formula, theory, remark, separation work [J m-2]
monoclinic ScAl₃N₄(010) [wurtzite (11-20)] covered by pyroxene-type BiGaO₃(001), ML-r2SCAN+rVV10, this method failed a lab check, 2.20
cubic SrN₂O₆(110) covered by rhombohedral BaTiF₆(011̄2), ML-r2SCAN+rVV10, this method failed a lab check, 0.53